Output of a DFT surrogate for real and hypothetical materials:

We ran ML-r2SCAN+rVV10 on Hf-Si-La-Al-O-N glass (cation ratio Hf:Si:La:Al = 38:27:24:11, N/(N+O) = 0.32) (remark: a learned potential made the glass) and found that its mass per unit volume is 6.51 g/cc.

When two-layer GeH is calculated with ML-r2SCAN+rVV10 (remark: this method failed a lab check), the work of separation W_sep is 0.219 J/m^2.

When the NaRhO2(0001)/cubic CdSe(110) heterointerface, lattice match 3 is calculated with ML-r2SCAN+rVV10 with HSE06 band edges, the valence band offset of NaRhO2 with respect to CdSe is 0.72 eV.

We ran ML-r2SCAN+rVV10 on amorphous Zr73Al15Ti12 oxide (remark: a learned potential made the glass) and found that its mass per unit volume is 5.07 g/cc.